Estimated by a model fitted to DFT

formula  symmetry  case  theory  remark  result
InGaZnO4  P2/m  Sn on Zn's site next to Ti on Ga's site, an ordered alloy  surrogate HSE06  -  binding energy of the complex formed via Sn_Zn(+1) + Ti_Ga(+1) + e⁻ → Sn_Zn–Ti_Ga(+1) -0.21 eV
monoclinic HfO2  -  Mg on the Hf site paired with an extra, interstitial Fe atom  surrogate HSE06  shallow levels aren't counted  (-1/-2) level measured from the valence band maximum 4.29 eV
theta-Al2O3  C2/m  beryllium in place of one aluminum atom paired with lanthanum in place of one aluminum atom  surrogate HSE06  shallow levels aren't counted  ε(0/-1) above the valence band maximum 1.52 eV
HfZrO4  Pc  interstitial tantalum diffusion, ordered ferroelectric, charge +1  ML-estimated HSE06  -  migration energy 2.05 eV
2H-WS2  P63/mmc  nearest-neighbor pair of P in place of one S atom and a Cd atom occupying a W site  ML-predicted HSE06  -  fixed-charge binding energy for Cd_W(0) + P_S(0) → Cd_W–P_S(0) 0.84 eV
monoclinic ZrO2  -  interstitial Mo atom carrying total charge +3  ML-predicted r2SCAN  -  migration barrier 2.42 eV
4H-SiC  -  complex of a Mg_Si substitution and Na on the C site  ML-predicted HSE06  shallow levels aren't counted  +2/+1 thermodynamic level (from VBM) 0.69 eV
zinc-blende BAs  -  Cl on As's site next to N on As's site  ML-predicted HSE06  shallow levels aren't counted  energy of the +1/0 transition above the valence band top 1.13 eV
C-type Sc2O3  -  Ge on the Sc sublattice next to one C atom in place of a host O atom  ML-HSE06  shallow levels aren't counted  +7/+5 ionization level above the VBM 1.43 eV
rhombohedral LaAlO3  -  Ni_i interstitial beside C in place of one O atom  ML-HSE06  -  pair binding energy at total charge 0 1.39 eV
rutile TiO2  P42/mnm  Zr on Ti's site next to interstitial F  ML-HSE06  shallow levels aren't counted  +1/0 thermodynamic level (from VBM) 0.44 eV
diamond cubic Si  Fd-3m  Pt on Si's site next to vanadium (V, which isn't a vacancy) on Si's site  estimated HSE06  shallow levels aren't counted  trap level E_t − E_v (0/-) 0.78 eV
2H-WSe2  -  complex of a Cl atom occupying a Se site and an extra, interstitial Co atom  surrogate HSE06  -  pair binding energy for a Fermi level at the conduction band's bottom 0.36 eV
alpha-quartz SiO2  P3221  Hf on Si's site next to P on O's site  estimated HSE06  shallow levels aren't counted  thermodynamic charge transition level (0/-1) from the valence band 4.04 eV
alpha-SnO  -  Cl on O's site next to Ga on Sn's site  ML-predicted HSE06  -  charge-neutral pair binding energy 0.96 eV
diamond  -  K at an interstitial site immediately neighbouring interstitial C  surrogate HSE06  -  stabilization energy of the pair in C_i(-1) + K_i(+1) → C_i–K_i(0) 3.15 eV
2H-AlN  -  1NN complex of one O atom in place of a host N atom with the O_N substitutional defect  estimated HSE06  shallow levels aren't counted  position of the +2/0 level above the VBM 4.26 eV
wurtzite GaN  -  N monovacancy immediately neighbouring a single Ta atom replacing Ga  ML-HSE06  -  binding energy, neutral complex from neutral partners 2.11 eV
CoSi2  -  Te_Co-V_Co pair, fluorite-type  ML-estimated r2SCAN  -  long-range migration barrier 3.1 eV
bixbyite Y2O3  -  Zn substituting for Y beside Cd at an Y site  ML-estimated HSE06  shallow levels aren't counted  ε(-2/-4) − E_V 5.58 eV
rutile SnO2  -  B on Sn's site next to Ta on Sn's site  ML-estimated HSE06  shallow levels aren't counted  distance of the +1/0 level below the conduction band 2.28 eV
diamond-cubic Ge  Fd-3m  Ga_Ge-Te_Ge complex  estimated HSE06  -  binding energy (positive if they attract) (Fermi level at mid-gap) 0.83 eV
wurtzite ZnO  -  substitutional chlorine on the oxygen sublattice paired with niobium substituting for zinc  ML-HSE06  shallow levels aren't counted  thermodynamic +3/+2 level above the valence band 1.48 eV
La2O3  -  Ag_int [0], hexagonal  surrogate r2SCAN  -  diffusion barrier 0.76 eV
zinc-blende SiGe  -  one C atom in an interstitial position immediately neighbouring a single Br atom replacing Ge, an ordered alloy  ML-predicted HSE06  -  complex binding energy, Br_Ge(0) + C_i(-1) → Br_Ge–C_i(-1) 2.09 eV
garnet Y3Al5O12  -  +5 state of As(i)  ML-predicted r2SCAN  -  kinetic barrier to long-range diffusion 1.88 eV
rock-salt MgO  -  Ga occupying one O site and Sb occupying one Mg site on neighbouring sites  ML-estimated HSE06  -  binding energy (positive if they attract) (Ga_O(+1) + Sb_Mg(+1) → Ga_O–Sb_Mg(+2)) 2.14 eV
CaF2  Fm-3m  Ga on F's site next to interstitial O  ML-HSE06  shallow levels aren't counted  thermodynamic charge transition level (-1/-2) from the valence band 6.18 eV
zinc-blende ZnS  -  complex of chlorine at a sulfur site and a Hf_Zn substitution  ML-HSE06  -  association energy for Cl_S(+1) + Hf_Zn(0) → Cl_S–Hf_Zn(+1) 0.41 eV
zinc-blende InP  -  one Be atom in place of a host In atom in the first coordination shell of the O-on-P substitution  estimated HSE06  -  energy lowering upon pairing, Be_In(-1) + O_P(+1) → Be_In–O_P(0) 0.7 eV
In0.5Ga0.5As, with In and Ga in alternate (001) planes (the real alloy is mostly random)  -  complex of an extra, interstitial C atom and a N interstitial  ML-predicted HSE06  -  stabilization energy of the pair in C_i(+1) + N_i(0) → C_i–N_i(+1) 2.15 eV
bulk 2H-MoS2  -  I on S's site next to a vacancy of S  ML-HSE06  -  binding energy (positive if they attract) (I_S(+1) + v_S(0) → I_S–v_S(+1)) 0.19 eV